Machine-learning estimates for real and hypothetical materials

When melt-quenched amorphous Sn₀.₈₂Zn₀.₁₈O₁.₈₂ is calculated with ML-r2SCAN (remark: a learned potential made the glass), the static dielectric constant ε0 is 14.7.

We ran ML-r²SCAN+rVV10 on melt-quenched amorphous TiO₂-La₂O₃-P₂O₅-CaO (molar ratio 58.5:11.6:10.4:19.5) (remark: a learned potential made the glass) and found that its mass density is 4.10 g/cm3.